Predictions of a model fitted to DFT (not simulated directly)

Within ML-r2SCAN meta-GGA, orthorhombic Ca5LaBe3P6 [Pnma, no. 62] is found to have a predicted band gap of 0.0 eV. Sr0.5Ca0.5SnO3/La0.5Y0.5ScO3 on SrTiO3(001) was studied in an ML model of a dielectric-dependent hybrid with spin–orbit coupling (remark: this method failed a lab check), where its conduction band discontinuity ΔE_c (positive if higher in La0.5Y0.5ScO3) equals 2.3 eV. Within ML-r2SCAN meta-GGA, amorphous Te59P41 oxynitride with 21% N (remark: a learned potential made the glass) is found to have an ε_s of 16. triclinic GdLu2Bi9O18 [P1, no. 1] was studied in ML-r2SCAN meta-GGA, where its bulk modulus equals 51 GPa. monoclinic Au2TaF3 [P21/m, no. 11] was studied in ML-r2SCAN meta-GGA, where its formation enthalpy equals -2.0 eV atom⁻¹. a-Zn0.64Hf0.36OxNy (N/(N+O) = 0.28) was studied in ML-r2SCAN+rVV10 (remark: a learned potential made the glass), where its volumetric mass density equals 7.5 g/cm^3. A (010)-oriented surface of orthorhombic NaTiO(AsO4) [Pna21, no. 33] was studied in ML-r2SCAN meta-GGA, where its IP equals 7.0 eV. Within ML-r2SCANh, a neutral vacancy on the nitrogen sublattice (v_N) in hexagonal Ca6VN5 [P63/mcm, no. 193] (N-rich) is found to have a formation energy of 3.4 eV.